# Surrogate-model predictions

With ML-DFT (r2SCAN), we obtain for Mg2Rh4CuAs [#123] a shear modulus of 75 GPa.

With ML-r2SCAN+rVV10, we obtain for Ba4BiSbO [#107] (remark: without LO-TO splitting) a highest zone-center phonon frequency of 235 cm-1.

Calculations on Ge4Te3As2Se4 [R-3m] with ML-DFT (r2SCAN) yield a mean electron effective mass of 0.178 m_e.

With ML-hybrid DFT (HSE06), we obtain for Ra2NbZn3Mo3RhO14 [#225] a predicted band gap of 1.81 eV.

With ML-r2SCAN+rVV10 with HSE06 band edges, we obtain for a film of TiN (001) on Y2Si2O7 (111) an electron barrier of 1.56 eV.

Calculations on Te on I's site in Cu2B3N3I2 [P321] with ML-r2SCAN with HSE06 band edges (remark: further charges may be stable) yield a transition level above valence band (0/-1) of 1.03 eV.

With ML-r2SCAN+rVV10, we obtain for amorphous Si0.83Ga0.17O1.51N0.27 (remark: a learned potential made the glass) a density of 2.69 g/cm³.

With ML-DFT (r2SCAN), we obtain for VCrB3 [Cmcm] a plasma frequency of 2.78 eV.